Learned estimates of DFT results for known or invented materials (not calculations)

ML-r2SCAN meta-GGA run on RbZnP in P63/mmc, at 300 K finished: isotopically pure lattice thermal conductivity = 5.3 W/m·K
ML-r²SCAN+U run on FeAlRh2O6 in R3, evaluated at temperature T = 300 K finished: isotopically pure lattice thermal conductivity = 22.4 W/m·K